formula & symmetry & method & remark & result \\
\hline
MgFe2P & Cm & ML-r2SCAN & - & plasma frequency 1.97 eV \\
KCuHfSe3 & P21/m & ML-r2SCAN & - & estimated band gap 0.61 eV \\
MnCrSe4 & C2/m & ML-r2SCAN+rVV10 & without LO-TO splitting & highest zone-center phonon 282 cm-1 \\
BaCaMgP2 & Cmc2_1 & ML-r2SCAN & - & mean lattice thermal conductivity with one isotope of each element at 300 K by the Boltzmann equation in r2SCAN 2.79 W/(m K) \\